ML-DFT-r2SCAN gives the (11-22) surface plane of Cr2ZnB (space group P6_3/mmc) a carbon adsorption energy calculated with the r²SCAN functional of 1.48 eV.
ML-DFT-r2SCAN gives K12La2GdPu9O24 (space group P321) an effective mass of electrons of 3.5 m0.
ML-DFT-r2SCAN gives Al/Ru site exchange in Ru2Al3 (space group I4/mmm) (charge: 0) an energy cost of swapping two nearby atoms of 2.72 eV.
ML-DFT-HSE06 predicts that Y5PTe5 (space group C2/m) has a predicted bandgap energy of 0.00 eV.
ML-DFT-HSE06 predicts that the (110) surface plane of BaMn2Bi2 (space group I4/mmm) (from the bulk band edges) has an E_vac − E_VBM of 3.89 eV.
ML-r2SCAN+rVV10 gives P63/mmc V2AlC(0001) on F-43m BeTe(111)B, fit 2 (remark: this method failed a lab check) a work of interfacial separation of 2.63 J m⁻².
ML-r2SCAN+rVV10 with HSE06 band edges predicts that Cr on the As site (CrAs) in As2S3 (arsenic(III) sulfide) (space group P2_1/c) (in the growth that favours it most) (remark: further charges may be stable) has a formation energy ΔEf with the Fermi level at the center of the bandgap of 1.70 eV.
ML-DFT-r2SCAN predicts that a-Hf60P24B16 (remark: a learned potential made the glass) has a ΔEf of -0.70 eV/atom.